VCoRu2 (P4/mmm) by ML-DFT-r2SCAN -> states at the Fermi level 0.96 per eV per atom
Ba3Cu2Sb2Te (R3m) by ML-r2SCAN+rVV10 -> states at the Fermi level 0.087 per eV per atom